Surrogate-model predictions

Hf0.5Zr0.5O2 in hafnia's polar orthorhombic form, with Hf and Zr in alternate (001) planes, V_Zr vacancy beside Na in place of one Zr atom; surrogate HSE06; binding energy (attraction positive) for Na_Zr(-3) + v_Zr(-4) → Na_Zr–v_Zr(-7) -1.27 eV